Neural-network predictions for known or invented materials (not simulated directly).

ML-DFT (r2SCAN) run on NaYMo2O8 (sodium yttrium molybdate) (P2/c, No. 13) finished: estimated band gap = 3.54 eV
ML-r2SCAN+D3 run on (SeO)(PdF4) (P212121), (021) surface finished: surface energy = 0.27 J/m2
ML-DFT (r2SCAN) run on Sr4Ge3Si (Pmm2, No. 25) finished: energy of formation = -0.66 eV/atom
ML-DFT (r2SCAN) run on Hg2CdTe2S (Cmc21) finished: plasma frequency = 0.79 eV
ML-DFT (r2SCAN) run on MgV3Ru4 (P4/mmm) finished: bulk modulus = 223 GPa
ML-DFT (r2SCAN) run on CaAl2/AlGaAs2(110) interface finished: interface energy = 0.02 J/m²
ML-HSE06 with spin–orbit coupling run on GaAsSb (Sb fraction 0.5)/CdMgS (Cd fraction 0.5) interface (substrate: InP(001)) (remark: this method failed a lab check) finished: hole barrier from the first layer into the second = 2.17 eV
ML-DFT (r2SCAN) run on Hf4PtAu3 (Cm, No. 8) finished: plasma frequency = 2.77 eV
ML-r2SCAN+rVV10 run on amorphous Zn17S83 (remark: a learned potential made the glass) finished: Young's modulus = 16.3 GPa
ML-DFT (r2SCAN) run on Th12Te3Se (Fmmm, No. 69), (133) face finished: work function = 3.21 eV
ML-r2SCAN with HSE06's shift run on amorphous B15Te16Se69 (remark: a learned potential made the glass; this method failed a lab check) finished: estimated Tauc gap = 1.22 eV
ML-hybrid DFT (HSE06) run on Li2CdSiTe2S2 (C2, No. 5), (100) face, from the bulk band edges finished: ionization energy = 5.41 eV